Learned estimates of DFT results for real and hypothetical materials.

Compound	Theory	Remark	Result
InSb0.375P0.625/In0.75Ga0.25As0.8125P0.1875 heterojunction grown on InP(001)	ML-HSE06 + spin-orbit coupling	this method failed a lab check	valence band offset E_v(InP0.625Sb0.375) − E_v(In0.75Ga0.25As0.8125P0.1875) 0.45 eV
Zn0.75Mg0.25S0.125Se0.875/Ge on Zn0.75Cd0.25Se(001)	ML-HSE06 + spin-orbit coupling	this method failed a lab check	valence band offset E_v(Zn0.75Mg0.25S0.125Se0.875) − E_v(Ge) -1.74 eV
Si0.25Ge0.6875Sn0.0625/ZnTe0.3125Se0.6875 heterojunction grown on Si0.5Ge0.5(001)	ML-HSE06 + spin-orbit coupling	this method failed a lab check	valence band offset E_v(Si0.25Ge0.6875Sn0.0625) − E_v(ZnSe0.6875Te0.3125) 0.88 eV
Ge0.125Si0.875/Ge0.71875Si0.28125 heterojunction grown on Si0.25Ge0.75(001)	ML-HSE06 + spin-orbit coupling	this method failed a lab check	valence band offset E_v(Si0.875Ge0.125) − E_v(Si0.28125Ge0.71875) -0.31 eV
GaN/Al0.9375In0.0625N heterojunction grown on GaN(10−10)	ML-HSE06 + spin-orbit coupling	this method failed a lab check	valence band offset E_v(GaN) − E_v(In0.0625Al0.9375N) 0.55 eV
In0.8125Al0.1875As0.125P0.875/In0.0625Ga0.9375P on InAs(001)	ML-HSE06 + spin-orbit coupling	this method failed a lab check	valence band offset E_v(In0.8125Al0.1875As0.125P0.875) − E_v(In0.0625Ga0.9375P) -0.38 eV
In0.0625Al0.5625Ga0.375As/Al0.75Ga0.25As0.5625Sb0.4375 heterojunction grown on InP(001)	ML-HSE06 + spin-orbit coupling	this method failed a lab check	valence band offset E_v(In0.0625Al0.5625Ga0.375As) − E_v(Al0.75Ga0.25As0.5625Sb0.4375) -0.18 eV
Zn0.625Mg0.375Se0.3125Te0.6875/In0.625Al0.3125Ga0.0625As0.8125Sb0.1875 heterojunction grown on GaSb(110)	ML-HSE06 + spin-orbit coupling	this method failed a lab check	valence band offset E_v(Zn0.625Mg0.375Se0.3125Te0.6875) − E_v(In0.625Al0.3125Ga0.0625As0.8125Sb0.1875) -0.64 eV
GaP0.25As0.75/Cd0.3125Zn0.6875S heterojunction grown on GaAs(001)	ML-HSE06 + spin-orbit coupling	this method failed a lab check	valence band offset E_v(GaAs0.75P0.25) − E_v(Zn0.6875Cd0.3125S) 1.34 eV
AlSb0.875As0.125/Al0.0625In0.9375P heterojunction grown on AlAs(001)	ML-HSE06 + spin-orbit coupling	this method failed a lab check	valence band offset E_v(AlAs0.125Sb0.875) − E_v(In0.9375Al0.0625P) 0.95 eV
In0.4375Al0.375Ga0.1875P/AlP0.5As0.5 heterojunction grown on GaAs(001)	ML-HSE06 + spin-orbit coupling	this method failed a lab check	valence band offset E_v(In0.4375Al0.375Ga0.1875P) − E_v(AlAs0.5P0.5) 0.03 eV
In0.5625Al0.4375As0.375P0.625/GaP0.6875As0.3125 heterojunction grown on GaP(001)	ML-HSE06 + spin-orbit coupling	this method failed a lab check	valence band offset E_v(In0.5625Al0.4375As0.375P0.625) − E_v(GaAs0.3125P0.6875) 0.04 eV
Al0.0625Ga0.9375As0.3125P0.6875/In0.4375Al0.1875Ga0.375As heterojunction grown on GaP(001)	ML-HSE06 + spin-orbit coupling	this method failed a lab check	valence band offset E_v(Al0.0625Ga0.9375As0.3125P0.6875) − E_v(In0.4375Al0.1875Ga0.375As) -0.54 eV
Ga0.5625Al0.4375Sb/Al0.6875In0.3125Sb heterojunction grown on InAs0.6875Sb0.3125(001)	ML-HSE06 + spin-orbit coupling	this method failed a lab check	valence band offset E_v(Al0.4375Ga0.5625Sb) − E_v(In0.3125Al0.6875Sb) 0.13 eV
AlP0.3125As0.6875/Mg0.875Cd0.125Se heterojunction grown on Si0.25Ge0.75(001)	ML-HSE06 + spin-orbit coupling	this method failed a lab check	valence band offset E_v(AlAs0.6875P0.3125) − E_v(Cd0.125Mg0.875Se) 1.07 eV
In0.5625Al0.4375As0.4375P0.5625/AlAs0.3125P0.0625Sb0.625 on GaSb(110)	ML-HSE06 + spin-orbit coupling	this method failed a lab check	valence band offset E_v(In0.5625Al0.4375As0.4375P0.5625) − E_v(AlAs0.3125P0.0625Sb0.625) -0.31 eV
In0.625Ga0.375As0.1875P0.8125/GaSb0.3125As0.6875 heterojunction grown on ZnS0.625Te0.375(110)	ML-HSE06 + spin-orbit coupling	this method failed a lab check	valence band offset E_v(In0.625Ga0.375As0.1875P0.8125) − E_v(GaAs0.6875Sb0.3125) -0.74 eV
InAs0.4375P0.5625/GaSb on GaAs(001)	ML-HSE06 + spin-orbit coupling	this method failed a lab check	valence band offset E_v(InAs0.4375P0.5625) − E_v(GaSb) -1.08 eV
In0.3125Al0.5Ga0.1875As/Al0.75Ga0.25As0.25Sb0.75 on InP0.8125Sb0.1875(001)	ML-HSE06 + spin-orbit coupling	this method failed a lab check	valence band offset E_v(In0.3125Al0.5Ga0.1875As) − E_v(Al0.75Ga0.25As0.25Sb0.75) -0.33 eV
Si0.71875Ge0.21875Sn0.0625/Sn0.0625Ge0.9375 heterojunction grown on AlP(001)	ML-HSE06 + spin-orbit coupling	this method failed a lab check	valence band offset E_v(Si0.71875Ge0.21875Sn0.0625) − E_v(Ge0.9375Sn0.0625) -0.74 eV
InSb/Mg0.125Zn0.875Te heterojunction grown on GaSb(001)	ML-HSE06 + spin-orbit coupling	this method failed a lab check	valence band offset E_v(InSb) − E_v(Zn0.875Mg0.125Te) 1.10 eV
Ge0.84375Si0.15625/Ge0.59375Si0.40625 heterojunction grown on GaAs(001)	ML-HSE06 + spin-orbit coupling	this method failed a lab check	valence band offset E_v(Si0.15625Ge0.84375) − E_v(Si0.40625Ge0.59375) 0.16 eV
AlP/Al0.8125Ga0.1875As0.3125P0.6875 heterojunction grown on GaP(001)	ML-HSE06 + spin-orbit coupling	this method failed a lab check	valence band offset E_v(AlP) − E_v(Al0.8125Ga0.1875As0.3125P0.6875) -0.40 eV
In0.75Ga0.25As0.6875P0.3125/GaP heterojunction grown on InP(001)	ML-HSE06 + spin-orbit coupling	this method failed a lab check	valence band offset E_v(In0.75Ga0.25As0.6875P0.3125) − E_v(GaP) -0.03 eV
GaSb0.8125As0.1875/Al0.1875In0.8125As heterojunction grown on InAs(110)	ML-HSE06 + spin-orbit coupling	this method failed a lab check	valence band offset E_v(GaAs0.1875Sb0.8125) − E_v(In0.8125Al0.1875As) 0.62 eV
Hg0.3125Mg0.6875S0.3125Se0.6875/MgSe on MgS0.3125Se0.6875(001)	ML-HSE06 + spin-orbit coupling	this method failed a lab check	valence band offset E_v(Hg0.3125Mg0.6875S0.3125Se0.6875) − E_v(MgSe) 0.46 eV
Zn0.25Cd0.75Se/Hg0.3125Mg0.6875Se on InP(001)	ML-HSE06 + spin-orbit coupling	this method failed a lab check	valence band offset E_v(Zn0.25Cd0.75Se) − E_v(Hg0.3125Mg0.6875Se) 0.25 eV
Zn0.375Cd0.625Se/In0.1875Al0.8125Sb on ZnTe(110)	ML-HSE06 + spin-orbit coupling	this method failed a lab check	valence band offset E_v(Zn0.375Cd0.625Se) − E_v(In0.1875Al0.8125Sb) -1.33 eV
GaAs0.125Sb0.875/In0.4375Al0.5625As on In0.375Al0.625As(001)	ML-HSE06 + spin-orbit coupling	this method failed a lab check	valence band offset E_v(GaAs0.125Sb0.875) − E_v(In0.4375Al0.5625As) 1.15 eV
Ge0.5Si0.5/Sn0.0625Si0.9375 heterojunction grown on Si0.75Ge0.25(001)	ML-HSE06 + spin-orbit coupling	this method failed a lab check	valence band offset E_v(Si0.5Ge0.5) − E_v(Si0.9375Sn0.0625) 0.26 eV
In0.375Ga0.625As0.8125Sb0.1875/HgSe heterojunction grown on GaAs(001)	ML-HSE06 + spin-orbit coupling	this method failed a lab check	valence band offset E_v(In0.375Ga0.625As0.8125Sb0.1875) − E_v(HgSe) 0.33 eV
In0.25Ga0.75As0.4375P0.5625/Al0.1875Ga0.8125As0.625P0.375 heterojunction grown on GaAs(110)	ML-HSE06 + spin-orbit coupling	this method failed a lab check	valence band offset E_v(In0.25Ga0.75As0.4375P0.5625) − E_v(Al0.1875Ga0.8125As0.625P0.375) 0.00 eV